ML estimates for known or invented materials

1. cubic Ca₃BiN(110)/tetragonal Sr₄P₂O(001) interface: ML-r2SCAN+rVV10 with HSE06 band edges valence band offset E_v(film) − E_v(substrate) 1.65 eV
2. platinum(111) bonded to scandium diboride (101̄1) (aluminium diboride structure): ML-r2SCAN+rVV10 (remark: this method failed a lab check) ideal work of separation (W_sep) 4.44 J/m2
3. Ta₇B (I4/mmm): ML-DFT (PBEsol) bulk resistivity at room temperature 33.9 micro-ohm cm
4. amorphous Si34Ag20Se46: ML-r2SCAN+rVV10 (remark: a learned potential made the glass) density 4.66 g/cm^3
5. CuAuGa₂Te₄ (I4̄), at 300 K: ML-r2SCAN meta-GGA isotopically pure lattice thermal conductivity 1.55 W/mK
6. TaRuOsSi₆ (103) surface (Pmn2₁): ML-r2SCAN meta-GGA E_surf 1.91 J/m2
7. CaBe₅As₄ (0001) surface (P3̄m1), from the bulk band edges: ML-HSE06 hybrid DFT E_vac − E_VBM 4.63 eV
8. monolayer MoS2 on NiTe2: ML-r2SCAN+rVV10 unrelaxed interfacial cleavage energy 0.30 J/m2
9. Si₀.₇₇Al₀.₂Ta₀.₀₃OxNy glass (N/(N+O) = 0.35): ML-r2SCAN meta-GGA (remark: a learned potential made the glass) E_form -2.20 eV atom⁻¹
10. Fe₂₁Ge₃₃Te₄₆ glass: ML-r2SCAN with HSE06's shift (remark: a learned potential made the glass; this method failed a lab check) estimated band gap energy by the Tauc method 0.82 eV
11. YHfCu3Br2O4 (P-1): ML-r2SCAN meta-GGA electronic dielectric permittivity ε_el (r2SCAN meta-GGA) 4.85
12. tin(100) bonded to dimolybdenum nitride (100) (anti-anatase structure): ML-r2SCAN+rVV10 (remark: this method failed a lab check) ideal work of separation (W_sep) 2.14 J/m2
13. crystalline ScZr on amorphous ZrO2: ML-r2SCAN meta-GGA (remark: a learned potential made the glass) work of separation with slabs frozen at the interface geometry 4.78 J/m2
14. BaBi₂MnO₅ (I4/mcm): ML-r2SCAN and HSE06 static relative permittivity 41.1
15. Rh₂CoAs (I4/mmm): ML-r2SCAN meta-GGA estimated E_gap 0.00 eV
16. Si₀.₇₅B₀.₁₃Al₀.₁₂OxNy glass (N/(N+O) = 0.76): ML-r2SCAN meta-GGA (remark: a learned potential made the glass) static dielectric constant 7.6
17. NbSiAu3S (P3m1): ML-r2SCAN, from the Fermi surface mean plasma energy ħω_p 2.99 eV
18. Mn₅N₃ (001) surface (I4/mcm): ML-RPBE RPBE adsorption energy of N -0.15 eV
19. monoclinic cesium zinc phosphate (102) surface, from the bulk band edges: ML-HSE06 hybrid DFT E_vac − E_VBM 7.33 eV
20. amorphous SiO₂–HfO₂ dielectric stack incorporating a layer of Be–Tl–O with cation fractions of 75% Be and 25% Tl: ML-r2SCAN meta-GGA (remark: a learned potential made the glass; this method failed a lab check; the HfO2 is largely crystalline) threshold voltage shift ΔV_th -0.296 V
21. Sr₅La₂Pd₁₇ (Cmm2): ML-r2SCAN meta-GGA shear modulus G 33.1 GPa
22. Mg₂InAsN₄ (120) surface (Pmn2₁), from the bulk band edges: ML-HSE06 hybrid DFT E_vac − E_VBM 5.57 eV
23. AlP2O6 (P63), neutral O vacancy, O-rich: ML-r2SCAN meta-GGA formation energy E_f 4.09 eV
24. Li dissolved in Cu at 900 K: ML-r2SCAN meta-GGA grain boundary segregation free energy -0.23 eV